Estimates, from a fitted model

For each compound: ML-estimated formation enthalpy [eV/atom]; ML-estimated hardness [GPa]; ML-estimated bulk modulus B [GPa]
Rb2SCl6 (P4/mnc) = -1.17, 0.89, 16
GaF2 = -2.61, 2.84, 34
SbMo = -0.07, 5.4, 130
In2Os = 0.01, 4.33, 140
Er(AgTe)2 = -0.76, 1.22, 50
Ba3I4Cl2 = -2.42, 0.54, 25
Yb3As5S12 = -0.89, 1.46, 32
Cs2NaPrCl6 = -2.49, 0.74, 20
Rh3O2Cl5 (Pbam) = -0.77, 3.68, 40
Ca2W3O8 = -2.52, 9.2, 140
As2Ga5 = -0.16, 3.67, 56
Rh0.5Ni0.5C0.9 = 0.09, 9.3, 230
RbDy2NO5 = -2.62, 4.36, 90
MnCo6O8 = -1.43, 8.1, 180
MgH4(BrO)2 = -1.36, 0.87, 21
Se0.93Te0.07 = 0.02, 0.77, 16